Values estimated by a neural network (not calculations).

monoclinic As₂Te₃(001) on hexagonal MoSe₂(0001)
functional: ML-r²SCAN+rVV10 with HSE06 band edges
valence offset (film less substrate): 0.49 eV